# Learned estimates of DFT results for possibly hypothetical materials

Calculations on K2O6TeTl3 [C2/m, #12] with ML-r2SCAN yield a conduction-band effective mass of 0.77 m_0.

With ML-r2SCAN with HSE06 band edges, we obtain for a film of OsB2 on AlN(10-10) (remark: this method failed a lab check) a Schottky barrier Φ_n of 2.21 eV.